Learned estimates of DFT results for real and hypothetical materials (not first-principles results)

With ML-HSE, we obtain for RbAuH₃ in I4/mmm, tetragonal an estimated VBM–CBM gap of 2.67 eV.
With ML-HSE06 + spin-orbit coupling, we obtain for an InGaAs (In content 25%)/GaAsSb (Sb content 25%) heterostructure, pseudomorphic on InAs₀.₈₇₅Sb₀.₁₂₅(001) (remark: this method failed a lab check) a valence band offset of the first layer with respect to the second layer of -0.17 eV.
With ML-HSE, we obtain for a tin vacancy in ZnSnO₃ in C2/c, monoclinic (remark: further charges may be stable) a charge-state transition level (0/-1) referenced to the VBM of 1.79 eV.
Calculations on a niobium vacancy in Nb₂S₅ in C2/c, monoclinic with ML-HSE (remark: further charges may be stable) yield a charge-state transition level (0/-1) referenced to the VBM of 0.40 eV.
With ML-r²SCAN, quasi-harmonic to first order, we obtain for AgScO₂ in R3̄m, rhombohedral an average linear CTE at 300 K (r2SCAN) of 5.5 10⁻⁶/K.
With ML-HSEsol, we obtain for Cu₂₄Zn₇CdTe₃₂ in P4̄3m, cubic an estimated VBM–CBM gap of 0.00 eV.
With ML-r²SCAN with HSE06 band edges, we obtain for europium incorporated on the strontium sublattice in SrZr(PO₄)₂ in P1̄, triclinic (remark: further charges may be stable) a charge-state transition level (+1/0) referenced to the VBM of 2.72 eV.
With ML-r²SCAN+rVV10, we obtain for C₁₈H₂₂Cl₄Hg₂S₂ in P1̄, triclinic a conduction-band effective mass of 2.62 m_0.
With an ML model of a dielectric-dependent hybrid + spin-orbit coupling, we obtain for a SrHf₀.₅Ge₀.₅O₃/KTaO₃ heterostructure, pseudomorphic on CaTiO₃(001) (remark: this method failed a lab check) a conduction band offset of the second layer with respect to the first layer of -3.12 eV.
With ML-r²SCAN+rVV10, we obtain for Zr₃Al₃C₅ (0001) deposited on NaCl (100) (remark: this method failed a lab check) an ideal work of separation of 0.47 J/m².
Calculations on the (401̄) Mn₂Pd₂H surface in Cm, monoclinic with ML-r²SCAN yield a specific surface energy of 1.36 J/m².
With ML-HSE, we obtain for KBiTe₂ in R3̄m, rhombohedral a formation enthalpy of -0.70 eV atom⁻¹.